Estimated by a model fitted to DFT

estimated DFT-HSE06 gives a Ca-for-C substitution neighboring an Al-for-Si substitution (Ca_{C}–Al_{Si}) in 4H-silicon carbide an association energy for neutral pair from neutral constituents (isolated defects minus complex) of 2.07 eV.

estimated DFT-HSE06 predicts that a Ga-for-Hf substitution neighboring an As-for-Zr substitution (Ga_{Hf}–As_{Zr}) in HZO (Pc) (ordered alloy phase) (remark: shallow levels aren't counted) has an E(2-/4-) - E_VBM of 4.86 eV.

estimated DFT-HSE06 predicts that Be on Y's site next to Ca on Y's site in cubic Y2O3 (Ia-3) (remark: shallow levels aren't counted) has an E(0/-) - E_VBM of 1.48 eV.

surrogate DFT-HSE06 predicts that a Fe interstitial neighboring a F-for-S substitution (Fe_{i}–F_{S}) in molybdenite (molybdenum disulphide) (P6_3/mmc) has an association energy for F_{S}^{×} + Fe_{i}^{•} -> (F_{S}-Fe_{i})^{•} (isolated defects minus complex) of 0.71 eV.